Compound & Space group & Functional & Debye temperature from the mean phonon frequency [K] \\
\hline
CeNCl & P4/nmm & ML-r2SCAN meta-GGA & 476 \\
Ni4MnBi3O12 & Im-3m & ML-r2SCAN+U & 599 \\
triclinic BaCs6Ge2O12Sn2 & No. 2 & ML-r2SCAN meta-GGA & 501 \\
hexagonal gadolinium dioxymonocyanamide & No. 194 & ML-r2SCAN meta-GGA & 844 \\
tetragonal AuC2Cs & No. 123 & ML-r2SCAN meta-GGA & 692 \\
orthorhombic FeHfP & No. 62 & ML-r2SCAN meta-GGA & 424 \\
tetragonal CrPtS6Si & No. 102 & ML-r2SCAN+U & 510 \\
orthorhombic ErO3Sc & No. 62 & ML-r2SCAN meta-GGA & 645 \\
orthorhombic AgCaLaSe3 & No. 62 & ML-r2SCAN+rVV10 & 237 \\
monoclinic F4O2Zn3 & No. 14 & ML-r2SCAN+U & 549 \\
monoclinic Ag2O7V2 & No. 15 & ML-r2SCAN meta-GGA & 682 \\
orthorhombic CsGeS4Sm & No. 62 & ML-r2SCAN+rVV10 & 357 \\
triclinic F2Fr3HO9Se3 & No. 1 & ML-r2SCAN meta-GGA & 730 \\
triclinic BaFeMo2NbO10 & No. 2 & ML-r2SCAN+U & 679 \\
MgZnTe2 & P3m1 & ML-r2SCAN+rVV10 & 274 \\
tetragonal CrO6SnZr & No. 102 & ML-r2SCAN+U & 721 \\